Neural-network predictions for materials that may not exist (not calculations).

According to ML-HSE06, amorphous Mg57Al34Sc9 oxide (remark: a learned potential made the glass) has an estimated gap with tail states of 4.70 eV.